A fitted model's guesses for real and hypothetical materials:

1. fcc elemental ruthenium, dilute-limit Ir incorporation: ML-r2SCAN enthalpy of dissolution of the solute from its elemental form -0.01 eV